Cs(HF)₂(PF₆) (space group C2/m, No. 12) by ML-HSE06 → estimated E_gap 9.55 eV
Er₂GaTe (space group Cmcm, No. 63) by ML-r²SCAN → enthalpy of formation -1.15 eV/atom
LiNdTiTaN₂S₂ (space group R3m, No. 160), (0001) slab by an ML model of the study of adsorption in HSE06 (starting from r2SCAN's structures) → adsorption energy E_ads of H at the HSE06 level 0.30 eV
Tb₄P₃ (space group R3̄m, No. 166) by ML-r²SCAN (remark: 4f levels left out) → estimated E_gap 0.00 eV
Ba3Ca2O5 (space group C2/m), (20-1) surface by ML-r²SCAN → γ_surf 0.47 J/m²
ScAuZn₁₁ (space group C2/m, No. 12), (100) slab by ML-r²SCAN → γ_surf 1.13 J/m²
Tb2CBr2 (space group R-3m), (0001) surface by ML-r2SCAN+D4 (remark: 4f levels left out) → E_vac − E_VBM 5.83 eV
orthorhombic KAs(001)/trigonal CaMg₂N₂(0001) interface by ML-r2SCAN+rVV10 (remark: this method failed a lab check) → ideal work of separation 0.33 J/m²
2L-CuC₂Se₂O₆F₆ by ML-r2SCAN+rVV10 (remark: this method failed a lab check) → W_sep 0.202 J/m²
Ru₃Ga in contact with ZrO₂ by ML-r²SCAN (remark: a learned potential made the glass) → unrelaxed work of adhesion 1.59 J/m²
BaₓSr₁₋ₓHfO₃ (x = 0.5)/SrZrₓHf₁₋ₓO₃ (x = 0.75), strained to PbSnO₃ (001) by an ML model of a dielectric-dependent hybrid+SOC (remark: this method failed a lab check) → VBM of Ba₀.₅Sr₀.₅HfO₃ relative to SrZr₀.₇₅Hf₀.₂₅O₃ 0.03 eV
2L-CuSe₂I by ML-r2SCAN+rVV10 (remark: this method failed a lab check) → W_sep 0.277 J/m²
Ce(111) on TaB(111) (CrB structure) by ML-r2SCAN+rVV10 (remark: this method failed a lab check) → ideal work of separation 3.49 J/m²
ZnS₁₋ₓTeₓ (x = 0.5625)/In₀.₃₁₂₅Ga₀.₆₈₇₅As₀.₁₂₅P₀.₈₇₅, strained to InP (001) by ML-HSE06+SOC (remark: this method failed a lab check) → CBM of In₀.₃₁₂₅Ga₀.₆₈₇₅As₀.₁₂₅P₀.₈₇₅ relative to ZnS₀.₄₃₇₅Te₀.₅₆₂₅ -0.44 eV
BaMg₂GaCuSi₂Sb₆ (space group I4̄2m, No. 121) by ML-HSE06 → enthalpy of formation -0.28 eV/atom
Cs₁₂Zr₃Po₂Se₂O₂₀ (space group P2₁, No. 4), nitrogen replacing oxygen by ML-HSE06 (remark: further charges may be stable) → acceptor level (0/-) above E_v 1.76 eV
Ba₆IrP (space group P3̄1m, No. 162), (112̄1) slab by ML-RPBE → DFT (RPBE) adsorption energy for O* -2.05 eV
Li₄Ag₄In (space group I4/mmm, No. 139) by ML-r²SCAN → estimated E_gap 0.00 eV
amorphous Ge9Sb17S74 by an ML model of a learned potential → ρ 3.05 g/cm³
Si₁₂Ni₃Ru₂Pt (space group R3̄m, No. 166) by ML-r²SCAN → enthalpy of formation -0.34 eV/atom
Y₃Rh₅B₂ (space group P4/mbm, No. 127), (221) slab by ML-r²SCAN → vacuum work function 3.52 eV
In0.125Ga0.875As/AlAs0.8125Sb0.1875 on InAs0.125P0.875(110) by ML-HSE06+SOC (remark: this method failed a lab check) → CBM of AlAs₀.₈₁₂₅Sb₀.₁₈₇₅ relative to In₀.₁₂₅Ga₀.₈₇₅As 0.86 eV
FeAg₄GaTe₂ (space group R3m, No. 160) by ML-r²SCAN → bulk modulus 58 GPa
Ti₄Ni₃HgO₁₂ (space group P6₃/mmc, No. 194) by ML-r2SCAN+U → G-modulus 62 GPa
amorphous Si₀.₆₁Al₀.₃₉OxNy (N/(N+O) = 0.62) by ML-r2SCAN+rVV10 (remark: a learned potential made the glass) → ρ 2.98 g/cm³
PbZrₓTi₁₋ₓO₃ (x = 0.75)/LaScO₃, strained to LaInO₃ (001) by an ML model of a dielectric-dependent hybrid+SOC (remark: this method failed a lab check) → CBM of LaScO₃ relative to PbZr₀.₇₅Ti₀.₂₅O₃ 1.98 eV
Cu₄AgAl₃ (space group Pmma, No. 51) by ML-r²SCAN → G-modulus 53 GPa
Sr₂SnZrO₆ (space group R3̄, No. 148), neutral oxygen-site vacancy, O-rich growth conditions by ML-r²SCAN → formation energy E_f 5.22 eV
Li₆Mg₆GaInP₈ (space group P4̄2m, No. 111) by ML-r2SCANh → enthalpy of formation -0.80 eV/atom
B₅H₁₈C₅N₂O₅ (space group P1̄, No. 2) by ML-r2SCAN+rVV10 → estimated E_gap 6.07 eV
Ti4Nb4Ru (space group Fmmm), (011) surface by ML-r²SCAN → vacuum work function 3.66 eV
GaAl2N3 (space group Cc), interstitial H, in the growth that favours it most by ML-r2SCAN with HSE06 band edges (remark: further charges may be stable) → formation energy (E_F = E_g/2) 2.06 eV